ML estimates for real and hypothetical materials (not first-principles results):

Calculations on Ni(100)/single-layer HfS2 with ML-r2SCAN+rVV10 yield a unrelaxed work of separation of 1.8 J/m².
With ML-r2SCAN+rVV10, we obtain for AuAl2(111)/single-layer BiOCl a unrelaxed work of separation of 0.4 J/m².
Calculations on Ni(100)/single-layer PtSe2 with ML-r2SCAN+rVV10 yield a unrelaxed work of separation of 1.8 J/m².
With ML-r2SCAN+rVV10, we obtain for Zn(10-10)/single-layer Bi2Se3 a unrelaxed work of separation of 0.4 J/m².
With ML-r2SCAN+rVV10, we obtain for 1T-TaSe2/single-layer MoTe2 a unrelaxed work of separation of 0.3 J/m².
With ML-r2SCAN+rVV10, we obtain for RuO2(110)/single-layer InSe a unrelaxed work of separation of 0.4 J/m².
Calculations on Al(100)/single-layer PdSe2 with ML-r2SCAN+rVV10 yield a unrelaxed work of separation of 3.7 J/m².
Calculations on Pt3Sn(111)/single-layer Bi2Te3 with ML-r2SCAN+rVV10 yield a unrelaxed work of separation of 1.1 J/m².
Calculations on Zn(0001)/single-layer ZrSe2 with ML-r2SCAN+rVV10 yield a unrelaxed work of separation of 0.6 J/m².
Calculations on Pd(100)/single-layer PbI2 with ML-r2SCAN+rVV10 yield a unrelaxed work of separation of 1.6 J/m².
Calculations on CuZn(110)/single-layer MoS2 with ML-r2SCAN+rVV10 yield a unrelaxed work of separation of 0.7 J/m².
Calculations on Nb(110)/single-layer GaS with ML-r2SCAN+rVV10 yield a unrelaxed work of separation of 4.6 J/m².